{"formula": "Cs2BaPb2Se4", "sg": "C2/m", "xc": "ML-HSEsol", "electronic permittivity": 5.7}
{"formula": "ML PtS2/Ag(111) interface", "xc": "ML-r²SCAN+rVV10 with HSE06 band edges", "remark": "this method failed a lab check", "electron barrier [eV]": 0.8}
{"formula": "Hf2SnO6", "sg": "P42/mnm", "xc": "ML-r²SCAN", "electronic permittivity": 4.2}
{"formula": "Sr3S2F2", "sg": "I213", "xc": "ML-HSE", "estimated band gap [eV]": 4.3}